README: all listed values are machine-learned estimates of what the stated method would give and should not be cited as calculations or measurements. Some random noise has been added.

The estimated DFT-r2SCAN value of the minimum segregation energy (interface minus semiconductor interior, at the most favourable site) for the Hf_i defect at the junction of Ga and Si(111) (remark: an idealized interface) is about -3.3 eV.
According to estimated DFT-r2SCAN, the interface segregation energy (referenced to the dopant inside the semiconductor, negative if the best interface site attracts it) for a substitutional arsenic atom at the buried interface of Pd (fcc)-covered Si(100) (remark: an idealized interface) equals -1.04 eV.
Entry for one titanium atom in an interstitial position at the interface of Si(110) with an overlayer of Yb (remark: an idealized interface): estimated DFT-r2SCAN interfacial dopant segregation energy = about -1.1 eV.
At the estimated DFT-r2SCAN level, the segregation energy (negative when the best interface site is more stable than a site inside the semiconductor) for tellurium at a site normally held by Si at the interface of ScGe on Si(100) (remark: an idealized interface) is -2.6 eV.
Evaluating the interface segregation energy (referenced to the dopant inside the semiconductor, negative if the best interface site attracts it) for a single boron interstitial at the CoSi₂/Si(111) interface (remark: an idealized interface) with estimated DFT-r2SCAN gives -3.1 eV.
We report the estimated DFT-r2SCAN interface segregation energy for the Mo₃Ge (A15)/SiGe(110) interface with lithium at an interstitial site (remark: an idealized interface) as -0.6 eV.
We consider hafnium at an interstitial site at the interface of Si(100) with an overlayer of YNi (remark: an idealized interface), for which the estimated DFT-r2SCAN interface segregation energy (referenced to the dopant inside the semiconductor, negative if the best interface site attracts it) is -3.0 eV.
Estimated DFT-r2SCAN | substitutional gallium on the Si site at the interface between amorphous Al₂Hf₂O₇ and Si(100) (remark: an idealized interface; a learned potential made the glass) | segregation energy (minimum dopant energy over interface sites minus its energy within the semiconductor) | about 0.3 eV
What does estimated DFT-r2SCAN give for the segregation energy per atom (most stable interface position minus a position inside the semiconductor) of the Ni₃Ge/Si(100) heterointerface hosting interstitial copper (remark: an idealized interface)? about -2.1 eV.
